Compound; Space group; System; Functional; Remark; Result
MgSrTi2O6; Pmm2; -; ML-G0W0 with spin-orbit coupling; -; estimated band gap 4.11 eV
BaLa₆Mg₆; Immm; -; ML-r2SCAN; -; plasma frequency 2.12 eV
PbZr0.75Ge0.25O3/La0.5Y0.5LuO3 on BaHf0.75Sn0.25O3(001); -; -; an ML model of a dielectric-dependent hybrid+SOC; this method failed a lab check; electron barrier from the first layer into the second 2.94 eV
Mo₃(AsO₄)₂; P2₁/c; at 300 kelvin; ML-r²SCAN+U; -; isotopically pure lattice thermal conductivity 7.3 W/(m K)
Sr₃RhBi(100) surface; C2/m; -; ML-PBEsol; -; work function 2.59 eV
Cs₂YNpP₄S₁₃; C2; point defect Va(S), growth conditions most conducive to defect formation; ML-r²SCAN with HSE06 band edges; further charges may be stable; formation energy with Fermi level in mid gap 0.81 eV
Fm-3m PbSe(110) on P21/c Mg3P2O8(011); -; -; ML-r²SCAN+rVV10 with HSE06 band edges; -; valence offset (film less substrate) 3.92 eV
W(110) on Mg-ended MgB2(0001) (aluminium diboride structure); -; -; ML-r²SCAN+rVV10; this method failed a lab check; work of separation 3.43 J/m²